Machine-learning estimates for possibly hypothetical materials (not first-principles results).

We ran ML-DFT (r2SCAN) on the RhPb2/AlN(000-1) contact and found that its interfacial energy is 2.0 J m-2.
We ran ML-RPBE on the (11-21) facet of hexagonal YPdSn in P-62m and found that its *CH3 adsorption energy ΔE from RPBE is 0.6 eV.